# Neural-network predictions for known or invented materials

Calculations on an Al-for-Zn substitution in MgZn₂Se₃ [No. 9] with ML-hybrid DFT (HSE06) (remark: further charges may be stable) yield a (1+/0) level relative to the valence band maximum of 2.80 eV. With ML-r²SCAN+rVV10, we obtain for the Hf₄S (001) surface [No. 13] an E_vac − EF of 3.86 eV.